Rough figures, taken from calculations and perturbed at random

With approximate HSE06, we obtain for a single Ti atom replacing Al paired with Hf on the Al sublattice at nearest-neighbour distance in w-AlN a thermodynamic +1/0 level above the valence band of 3.84 eV. Calculations on the first-neighbour pair formed by one Zr atom in place of a host In atom and a single C atom replacing O in bixbyite In2O3 in Ia-3 with approximate HSE06 (remark: the host may rearrange around C_O–Zr_In(+5); C_O–Zr_In(+5) may not be converged; C_O–Zr_In(+2) has rearranged away from the named sites) yield an energy of the +5/+2 transition above the valence band top of 2.09 eV. With approximate HSE06, we obtain for the Si_Hf-O_i complex in HfO2 in Pca21 (remark: some electrons of Si_Hf–O_i(-4) may be the host's own) a transition level above valence band (-2/-4) of 5.54 eV. Calculations on a nearest-neighbor pair of a vacancy on the O site and Y replacing an Al atom in alpha-Al2O3 with approximate HSE06 yield a -1/-2 charge-state transition energy above the VBM of 7.39 eV. Calculations on an O interstitial beside Si replacing a N atom in β-Si3N4 with approximate HSE06 (remark: Si_N–O_i can rearrange into a lower defect) yield a thermodynamic charge transition level (-1/-3) from the valence band of 5.23 eV. Calculations on germanium substituting for gallium beside fluorine on the oxygen site in β-Ga2O3 with approximate HSE06 yield a (+2/0) level measured from the valence band maximum of 3.89 eV. Calculations on the O vacancy beside the La vacancy in rhombohedral LaAlO3 in R-3c with approximate HSE06 yield a -1/-2 level, VBM-referenced of 4.44 eV. With approximate HSE06, we obtain for Ta occupying one Hf site directly beside substitutional Al on the Zr site in HfZrO4 in Pc (an ordered alloy) a transition level above valence band (+1/0) of 0.83 eV. With approximate HSE06, we obtain for the O vacancy next to Al occupying one Mg site in rock-salt MgO a transition level above valence band (+2/+1) of 3.02 eV. Calculations on a complex of substitutional phosphorus on the silicon sublattice and interstitial silicon in c-Si with approximate HSE06 (remark: P_Si–Si_i(+1) has rearranged away from the named sites; P_Si–Si_i(0) has rearranged away from the named sites) yield a thermodynamic +1/0 level above the valence band of 1.06 eV.